Source of all values: a machine-learned model estimating the named method's output, not calculations or measurements. Some random noise has been added.

For reference, the ML-estimated HSE06 neutral binding energy (referenced to the two isolated neutral defects, positive if pairing is favoured) for an interstitial Ag atom and the Mn-on-In substitution on neighbouring sites in InP is about 0.59 eV.
This section concerns an interstitial Cr atom as a nearest neighbour of a single Ca atom replacing Zn in ZnO, whose binding energy (separated minus paired, all defects neutral) in ML-estimated HSE06 is about 0.6 eV.
Within the ML-estimated HSE06 approximation, the neutral-pair binding energy (positive when the pair is more stable than its separate neutral parts) for the nearest-neighbour pair of the Mo-on-Ce substitution and a single Ca atom replacing Ce in fluorite CeO2 takes the value about 1.22 eV.
The ML-estimated HSE06 data give the pair stabilization energy (energy saved by combining two neutral defects into a neutral complex) for one Zn atom in place of a host B atom with one Ti atom in an interstitial position as its nearest neighbour in zinc-blende BAs as 2.4 eV.
In this work, the pair binding energy (energy of the isolated neutral defects minus that of the neutral pair) for a pair of adjacent defects in TiO2 (P42/mnm) comprising a single Te atom replacing O and a single Bi atom replacing Ti at the ML-estimated HSE06 level is 0.40 eV.
This section concerns a vacancy left by a missing Cu atom immediately neighbouring In substituting for Cu in cuprite Cu2O (remark: all defects neutral), whose pairwise binding energy in ML-estimated HSE06 is about 2.4 eV.
What does ML-estimated HSE06 give for the complex binding energy (sum of the two neutral formation energies minus that of the neutral pair) of the Cr interstitial directly beside the Li_i defect in ZrSiO4 (I41/amd)? 0.3 eV.
The ML-estimated HSE06 result for the pairing energy (isolated neutral defects minus neutral pair, positive if bound) of the nearest-neighbour configuration of one W atom in an interstitial position and Cr on the Mo sublattice in bulk 2H-MoS2 is 0.8 eV.
Turning to an added W atom on top of the layer paired with the Sb_Se substitutional defect at nearest-neighbour distance in monolayer MoSe2, the ML-estimated HSE06 neutral-state binding energy amounts to 1.0 eV.
